Estimates for ideal, clean interfaces

Hf$_3$Al$_3$C$_5$ (0001) (P6$_3$/mmc) on a MoO$_2$ (101) (P4$_2$/mnm) substrate
functional: ML-estimated r2SCAN+rVV10
work of separation (WoS): 3.4 J m⁻²

GaSb (110) (F$\bar{4}$3m) on an InS (101) (Pnnm) substrate
functional: ML-estimated r2SCAN+rVV10
work of separation (WoS): 0.4 J m⁻²

Nb$_3$Pt (111) (Pm$\bar{3}$n) on a MgI$_2$ (0001) (P$\bar{3}$m1) substrate
functional: ML-estimated r2SCAN+rVV10
remark: this method failed a lab check: work of separation
work of separation (WoS): 0.7 J m⁻²

Ni$_3$Sn$_4$ (001) (C2/m) on a ScGe (001) (Cmcm) substrate
functional: ML-estimated r2SCAN+rVV10
work of separation (WoS): 1.9 J m⁻²

PdSi (111) (Pnma) on a Si (111) (Fd$\bar{3}$m) substrate
functional: ML-estimated r2SCAN+rVV10
remark: this method failed a lab check: work of separation
work of separation (WoS): 2.5 J m⁻²

SrZrO$_3$ (100) (Pm$\bar{3}$m) on a Ba$_2$ZnN$_2$ (001) (I4/mmm) substrate
functional: ML-estimated r2SCAN+rVV10
work of separation (WoS): 2.8 J m⁻²

HfSi$_2$ (010) (Cmcm) on a Sb$_2$Te (0001) (P$\bar{3}$m1) substrate
functional: ML-estimated r2SCAN+rVV10
work of separation (WoS): 1.4 J m⁻²

TaB$_2$ (0001) (P6/mmm) on a HfMo$_2$ (110) (Fd$\bar{3}$m) substrate
functional: ML-estimated r2SCAN+rVV10
work of separation (WoS): 4.9 J m⁻²

Nb$_3$B$_2$ (100) (P4/mbm) on a LuVO$_4$ (110) (I4$_1$/amd) substrate
functional: ML-estimated r2SCAN+rVV10
remark: this method failed a lab check: work of separation
work of separation (WoS): 2.1 J m⁻²

Cr$_2$AlC (0001) (P6$_3$/mmc) on a BaMg$_2$Sb$_2$ (0001) (P$\bar{3}$m1) substrate
functional: ML-estimated r2SCAN+rVV10
remark: this method failed a lab check: work of separation
work of separation (WoS): 2.2 J m⁻²

ZrO$_2$ (110) (Fm$\bar{3}$m) on a Ge$_2$ON$_2$ (110) (Cmc2$_1$) substrate
functional: ML-estimated r2SCAN+rVV10
work of separation (WoS): 2.2 J m⁻²

Sc$_3$InN (100) (Pm$\bar{3}$m) on a Zr$_9$S$_2$ (001) (I4$_1$/amd) substrate
functional: ML-estimated r2SCAN+rVV10
work of separation (WoS): 2.7 J m⁻²

P63/mcm Zr5Si3(10-11) on R-3m RbSmS2(10-14)
functional: ML-estimated r2SCAN+rVV10
remark: this method failed a lab check: work of separation
work of separation (WoS): 1.6 J m⁻²

I4/m Ti4O5(101) on Fm-3m Co2MnSi(211)
functional: ML-estimated r2SCAN+rVV10
work of separation (WoS): 3.5 J m⁻²

Ta (110) (Im$\bar{3}$m) on a Hf$_2$Si (211) (I4/mcm) substrate
functional: ML-estimated r2SCAN+rVV10
work of separation (WoS): 4.6 J m⁻²

interface between Rh (111) and N-ended TaN (11$\bar{2}$1) (ε-TaN type)
functional: ML-estimated r2SCAN+rVV10
remark: this method has passed no lab check, and failed one on pairs that react
interfacial cleavage energy: 3.5 J m⁻²